Estimates, from a fitted model

# ML-estimated band gap energy [electronvolts]; ML-estimated bulk modulus B [GPa]
In0.9C0.1N 1.34, 130
BiSBr0.25Cl0.75 1.85, 30.4
Al2Na2Se6Si 3.30, 23.8
Ag2CuPS3.96Se0.04 2.40, 64
Rb2LiNb0.85Ta0.15S4 2.95, 18.3
TiS3Pb 0.91, 37.7
NaInS1.54Se0.46 2.88, 44.8
CsErI4 3.75, 11.4